Neural-network predictions:

According to an ML model of a learned potential, a-Al₂O₃-SiO₂-La₂O₃ (molar ratio 58.7:34.7:6.6) has a specific mass of 3.12 g/cm^3.
According to ML-r2SCAN, Nb₂YRb₂CsO₈(01-11) surface (P-3m1) has an ionization potential of 5.29 eV.
According to ML-r²SCAN+rVV10, from the Fermi surface, BiN (Fm-3m) has a ⟨ωp⟩ of 3.02 eV.
At the ML-HSE06+SOC level, the In₀.₈₁₂₅Ga₀.₁₈₇₅As₀.₆₈₇₅Sb₀.₃₁₂₅/GaSb heterojunction, coherently strained to (001)-oriented InP (remark: this method failed a lab check) shows a valence band lineup (In₀.₈₁₂₅Ga₀.₁₈₇₅As₀.₆₈₇₅Sb₀.₃₁₂₅ measured from GaSb) of -0.34 eV.
At the ML-HSE06+SOC level, the MgS₁₋ₓTeₓ (x = 0.125)/InₓAl₁₋ₓAs (x = 0.625) heterojunction, coherently strained to (001)-oriented InP (remark: this method failed a lab check) shows a valence band lineup (MgS₀.₈₇₅Te₀.₁₂₅ measured from In₀.₆₂₅Al₀.₃₇₅As) of -1.38 eV.
At the ML-r2SCAN level, amorphous Zr93Sr7 oxide (remark: a learned potential made the glass) shows a static k value of 23.1.
At the ML-HSE06 level, the (0001) surface of Cu2Mg11S12 (R-3m) (from the bulk band edges) shows an ionization potential of 5.73 eV.
At the ML-r2SCAN level, Fe₇₅B₁₉Hf₆ amorphous alloy (remark: a learned potential made the glass) shows a gravimetric density of 8.14 g/cm^3.